Calculated results with some random noise added

{"compound": "monoclinic HfO2", "system": "Zr_Hf-F_i complex", "method": "approximate HSE06", "remark": "the host may rearrange around Zr_Hf–F_i(0); Zr_Hf–F_i can rearrange into a lower defect", "ε(0/-1) − E_V [eV]": 1.14}
{"compound": "4H-SiC", "system": "interstitial C", "method": "approximate HSE06", "thermodynamic charge transition level (0/-1) from the valence band [eV]": 2.58}